Estimates, from a fitted model

Columns: ML-estimated band gap [electron-volts]; ML-estimated hardness [GPa]; ML-estimated thermal conductivity k [W m⁻¹ K⁻¹]
BaCs2P2S6 is 4.11 1.34 0.69
NiCd4Te4.75S0.25 (F-43m) is 0.94 1.14 0.93
CsSi5BO12 is 7.75 9.3 2.38
In1.68Cu0.32Se2.65 is 1.14 1.99 2.22
Cs4Hg0.9Ba0.1Se4HO0.5 (P21/c) is 1.75 0.84 0.338
Tl2Hg2.97Cd0.03Te4 is 0.87 0.63 0.343
ZnMgS0.02Te1.98 is 2.65 1.28 3.65
sodium yttrium sulfide (NaY3S5) is 2.82 3.32 2.04
ZnSiSe3 is 2.71 2.91 1.70
gold titanium selenide (Au4TiSe4) is 0.98 1.73 0.51
CdZn2N2 is 1.16 4.70 5.2
sodium lithium europium arsenide (Na0.05Li0.95EuAs) is 0.86 3.17 2.35
vanadium bismuth nickel oxide (VBiNi2O6) is 1.95 5.7 2.47
SiTe3Tl2 is 0.85 0.84 0.428
potassium chromium scandium oxide (KCr2ScO8) is 2.42 3.65 3.05
Sr1.2Ba1.8WO6 (R-3) is 3.62 5.8 1.57